Within ML-r2SCAN+rVV10, a LaCuO3(01-12)/Li3As(0001) junction (remark: this method failed a lab check) is found to have a work of interfacial separation of 3.35 J/m^2.
amorphous Zr71Y29 oxide was studied in ML-r2SCAN+rVV10 (remark: a learned potential made the glass), where its formation energy per atom equals -3.73 eV/atom.
Pr2YCu6Re3Os3(0 1 0) [Immm, No. 71] was studied in ML-r2SCAN, where its surface energy per unit area equals 1.76 J/m^2.
Within ML-r2SCAN+rVV10 with HSE06 band edges, a Pb(111) coating on rutile-structured SiO2(100) is found to have an n-type Schottky barrier of 1.69 eV.
An isolated S impurity in aluminium was studied in ML-r2SCAN, where its solution energy referenced to the solute's elemental chemical potential equals 0.82 eV.
Within ML-r2SCAN, melt-quenched amorphous La0.82Al0.18Ox (remark: a learned potential made the glass) is found to have an ε(0) of 23.9.
Within ML-r2SCAN, an isolated Cu impurity in elemental manganese [Im-3m, No. 229] is found to have a solution energy referenced to the solute's elemental chemical potential of 0.10 eV.
In0.4375Al0.5625As0.75Sb0.25/GaAs0.625Sb0.375 on InP(110) was studied in ML-HSE06+SOC (remark: this method failed a lab check), where its valence band lineup (In0.4375Al0.5625As0.75Sb0.25 measured from GaAs0.625Sb0.375) equals -0.31 eV.